Q: What does ML-DFT (r2SCAN) give for WMo2C3 in R32?
A: The Poisson ratio is 0.224.

Task: estimate the ML-DFT (r2SCAN) result for monoclinic Ba$_{2}$Pt$_{2}$In$_{3}$Ge in Cm.
Answer: Poisson ratio 0.307